# Estimates from a network trained on simulations (not first-principles results)

With ML-DFT (r2SCAN), we obtain for orthorhombic Zr$_2$CuGa$_4$ [Cmcm, No. 63] an intrinsic resistivity at 300 K of 33 μΩ·cm.